Estimated by a model fitted to DFT

surrogate r²SCAN+rVV10 run on Li(110) [Im3̄m] on top of RbBr(100) [Fm3̄m] (remark: this method failed a lab check: work of separation) finished: work of separation (WoS) = 0.24 J/m2
surrogate r²SCAN+rVV10 run on P63mc MoN(10-10) on Fm-3m Rh2P(100) finished: work of separation (WoS) = 4.57 J/m2
surrogate r²SCAN+rVV10 run on Cd(0001) [P6₃/mmc] on top of Ru₂Si(001) [Pnma] finished: work of separation (WoS) = 2.14 J/m2
surrogate r²SCAN+rVV10 run on Ti(0001) [P6₃/mmc] on top of Ca(111) [Fm3̄m] finished: work of separation (WoS) = 2.1 J/m2
surrogate r²SCAN+rVV10 run on Ru(0001) on Mo₂N(101) (remark: this method has passed no lab check, and failed one on pairs that react) finished: interfacial cleavage energy = 4.31 J/m2
surrogate r²SCAN+rVV10 run on Ti₃InN(110) [Pm3̄m] on top of MgB₂(101̄0) [P6/mmm] finished: work of separation (WoS) = 5.42 J/m2
surrogate r²SCAN+rVV10 run on Te(101̄0) [P3₁21] on top of CaMg₂Bi₂(101̄1) [P3̄m1] finished: work of separation (WoS) = 0.38 J/m2
surrogate r²SCAN+rVV10 run on Sr₂Nb₅O₉(001) [P4/mmm] on top of Pt₂Si(100) [I4/mmm] finished: work of separation (WoS) = 1.7 J/m2